Q: What does ML-r2SCAN give for Ti3Mn3GaFeCo2Bi2 (F-43m)?
A: The reflectivity at 633 nm is 52.4 %.

Task: estimate the ML-r2SCAN result for Hf₂CSb (R-3m).
Answer: reflectivity at 633 nm 56.2 %

Task: estimate the ML-r2SCAN result for Au₅Ga₅V₄Y₃Ca₃ (P4/mmm).
Answer: reflectivity at 633 nm 52.9 %

Task: estimate the ML-r2SCAN result for UMn4B (P6/mmm).
Answer: reflectivity at 633 nm 57.5 %

Q: What does ML-r2SCAN give for Co4ScAu5 (P4/mmm)?
A: The reflectivity at 633 nm is 59.5 %.

Task: estimate the ML-r2SCAN result for In₃Au₂CuY₂Ba (Amm2).
Answer: reflectivity at 633 nm 58.5 %

Task: estimate the ML-r2SCAN result for Sn₂Al₃CuMg₃ (P-62m).
Answer: reflectivity at 633 nm 67.7 %

Q: What does ML-r2SCAN give for TbSm2In3Ni3 (P-62m)?
A: The reflectivity at 633 nm is 53.8 %.

Q: What does ML-r2SCAN give for MnHf₃ (Immm)?
A: The reflectivity at 633 nm is 51.8 %.

Q: What does ML-r2SCAN give for AgPd₁₂Y₃ (P4/mmm)?
A: The reflectivity at 633 nm is 43.5 %.

Task: estimate the ML-r2SCAN result for Zr3Se4 (Fd-3m).
Answer: reflectivity at 633 nm 39.7 %

Q: What does ML-r2SCAN give for Ga₃ZnIr₄La₂ (P-4m2)?
A: The reflectivity at 633 nm is 55.3 %.

Q: What does ML-r2SCAN give for Pt₄Y₃Si₂ (C2/m)?
A: The reflectivity at 633 nm is 58.5 %.

Task: estimate the ML-r2SCAN result for Zr2FeNi6 (C2/m).
Answer: reflectivity at 633 nm 61.5 %

Q: What does ML-r2SCAN give for Cu₂Ni₃Nb₄ (C2/m)?
A: The reflectivity at 633 nm is 57.6 %.

Task: estimate the ML-r2SCAN result for Pt₂MnCr (Pmmm).
Answer: reflectivity at 633 nm 60.3 %

Q: What does ML-r2SCAN give for Al₂Mn₃Si₃ (P-1)?
A: The reflectivity at 633 nm is 49.2 %.

Task: estimate the ML-r2SCAN result for Ca₂Ge₂Si (Cm).
Answer: reflectivity at 633 nm 42.3 %

Task: estimate the ML-r2SCAN result for Bi₃Fe₆Ti₃Y₂S₁₈ (P3m1).
Answer: reflectivity at 633 nm 37.3 %

Task: estimate the ML-r²SCAN+rVV10 result for Ti5As2Te4 (R-3m).
Answer: reflectivity at 633 nm 47.6 %

Q: What does ML-r2SCAN give for Zr4InAlN2 (P-6m2)?
A: The reflectivity at 633 nm is 50.8 %.

Q: What does ML-r2SCAN give for SrGa2In (C2/m)?
A: The reflectivity at 633 nm is 58.2 %.

Task: estimate the ML-r2SCAN result for Au₆Ni₄Cu₃Mn (Pm).
Answer: reflectivity at 633 nm 61.6 %

Task: estimate the ML-r2SCAN result for Ga₂TaGe₂ (C2).
Answer: reflectivity at 633 nm 56.1 %

Task: estimate the ML-r2SCAN result for FeCo4Pt4 (I4/mmm).
Answer: reflectivity at 633 nm 67.4 %

Q: What does ML-r2SCAN give for CaNi2GaSb (P4/nmm)?
A: The reflectivity at 633 nm is 57.5 %.

Task: estimate the ML-r2SCAN result for Os₂MoAg₃ (Cmmm).
Answer: reflectivity at 633 nm 63.8 %

Q: What does ML-r2SCAN give for NiHfSc₂ (Cmcm)?
A: The reflectivity at 633 nm is 53.5 %.

Q: What does ML-r2SCAN give for BiAu₆Te₂ (I4mm)?
A: The reflectivity at 633 nm is 55.9 %.

Task: estimate the ML-r2SCAN result for SnCoC (P2₁/c).
Answer: reflectivity at 633 nm 51.3 %

Q: What does ML-r²SCAN+rVV10 give for Sn₁₈Ga₇Sb₇As₃ (F-43m)?
A: The reflectivity at 633 nm is 46.3 %.

Task: estimate the ML-r2SCAN result for BaZrSi₂ (P4/nmm).
Answer: reflectivity at 633 nm 43.5 %